Estimated by a model fitted to DFT

beta-Si3N4 in P63/m, P on Si's site next to interstitial Li; estimated HSE; complex binding energy for E_F at the VBM (positive if bound) -0.66 eV
GaN, defect pair of a substitutional P impurity at the Ga site and a substitutional Si impurity at the Ga site; surrogate HSE; complex binding energy for neutral pair from neutral constituents (positive if bound) 0.33 eV